Machine-learning estimates, not calculations

At the surrogate r2SCAN+rVV10 level, cubic CdSe(110) with a GeF2(011) overlayer shows a work of separation of 0.26 J/m².
According to surrogate r2SCAN+rVV10, In(101) with a WSi2(101) overlayer has a work of separation of 1.64 J/m².
At the surrogate r2SCAN+rVV10 level, TiAl(110) with a NdHg(100) overlayer shows a work of separation of 2.35 J/m².
According to surrogate r2SCAN+rVV10, TiN(001) on top of K-terminated KMgF3(001) (remark: this method failed a lab check: a work of adhesion's change between two substrates) has a work of separation of 0.35 J/m².
At the surrogate r2SCAN+rVV10 level, PtCoO2(11-20) with a Cu(100) overlayer shows a work of separation of 2.35 J/m².
At the surrogate r2SCAN+rVV10 level, SrTe(100) with a CsF(100) overlayer shows a work of separation of 0.46 J/m².
According to surrogate r2SCAN+rVV10, Cs2S(100) with a Ni3Sn4(100) overlayer (remark: this method failed a lab check: work of separation) has a work of separation of 0.67 J/m².
According to surrogate r2SCAN+rVV10, TbHg(110) with a ThN(100) overlayer has a work of separation of 2.07 J/m².
According to surrogate r2SCAN+rVV10, NdSe(100) with a HoRh(111) overlayer has a work of separation of 2.11 J/m².
At the surrogate r2SCAN+rVV10 level, Ta(110) on top of Si-terminated W5Si3(110) (remark: this method has passed no lab check, and failed one on pairs that react) shows a work of separation of 4.45 J/m².
According to surrogate r2SCAN+rVV10, Pbcn Mo2C(010) on P63/mmc Nb4AlC3(0001) has a work of separation of 4.82 J/m².
At the surrogate r2SCAN+rVV10 level, Au(111) with a MgCu2(100) overlayer shows a work of separation of 2.77 J/m².
At the surrogate r2SCAN+rVV10 level, FeNi(001) with a WSi2(001) overlayer shows a work of separation of 4.03 J/m².
At the surrogate r2SCAN+rVV10 level, P6/mmm ScB2(11-20) on R-3m Ti5Al2C3(0001) shows a work of separation of 4.23 J/m².
At the surrogate r2SCAN+rVV10 level, Pm-3m BaMoO3(111) on I4/mmm KAgO(101) (remark: this method failed a lab check: work of separation) shows a work of separation of 1.49 J/m².
At the surrogate r2SCAN+rVV10 level, ScNi2(110) with an Au(111) overlayer shows a work of separation of 3.43 J/m².
At the surrogate r2SCAN+rVV10 level, Xe(111) with a Ti5Si3(0001) overlayer (remark: this method failed a lab check: work of separation) shows a work of separation of 0.34 J/m².
At the surrogate r2SCAN+rVV10 level, P4/nmm BaHI(001) on P21/m TiS3(10-1) shows a work of separation of 0.24 J/m².
According to surrogate r2SCAN+rVV10, Pt2Si(112) with a Ni(100) overlayer has a work of separation of 3.89 J/m².
According to surrogate r2SCAN+rVV10, VB2(10-12) with a LuS(100) overlayer has a work of separation of 2.49 J/m².
At the surrogate r2SCAN+rVV10 level, TiSi2(001) [Cmcm] with an Ir2P(111) overlayer shows a work of separation of 3.94 J/m².
At the surrogate r2SCAN+rVV10 level, body-centered cubic W(100) with a MoB2(10-14) overlayer shows a work of separation of 4.71 J/m².
According to surrogate r2SCAN+rVV10, Si(110) with an YB2(10-11) overlayer (remark: this method failed a lab check: work of separation) has a work of separation of 2.81 J/m².
At the surrogate r2SCAN+rVV10 level, Pm-3m TbHg(100) on Fm-3m Rh(111) shows a work of separation of 4.21 J/m².
At the surrogate r2SCAN+rVV10 level, AuZn(110) with an ErSb(100) overlayer shows a work of separation of 1.44 J/m².
At the surrogate r2SCAN+rVV10 level, Fm-3m PtIn2(111) on P-421c Pd4Se(001) shows a work of separation of 3.07 J/m².
At the surrogate r2SCAN+rVV10 level, Sb2Te(0001) with a Ru7B3(0001) overlayer shows a work of separation of 2.84 J/m².
According to surrogate r2SCAN+rVV10, PtSn(10-11) with an Y3Ge4(001) overlayer has a work of separation of 2.66 J/m².
According to surrogate r2SCAN+rVV10, NiS(02-21) with a ScAl3(110) overlayer has a work of separation of 2.73 J/m².
At the surrogate r2SCAN+rVV10 level, Cu3Al(021) with an YNi2(111) overlayer shows a work of separation of 3.23 J/m².
At the surrogate r2SCAN+rVV10 level, R-3m Ti8C5(01-12) on Pbcn FeAl3Si2(001) shows a work of separation of 3.63 J/m².
According to surrogate r2SCAN+rVV10, VRh3(100) with a VB(010) overlayer has a work of separation of 5.89 J/m².